At the ML-r2SCAN with HSE06 band edges level, Nb(Zn) in ZnNi5O6 (No. 12) (remark: further charges may be stable) shows a (0/-) charge transition level above the VBM of 3.73 eV.
According to ML-HSEsol, magnesium selenide (No. 216) has a predicted energy band gap of 3.60 eV.
At the ML-HSE06 hybrid DFT level, Bi6Te4Se2S3 (No. 162) shows a predicted energy band gap of 0.78 eV.
At the ML-HSE06 hybrid DFT level, N on O's site in Ac3AlO6 (Cmc21) (remark: further charges may be stable) shows a (+/0) charge transition level above the VBM of 1.61 eV.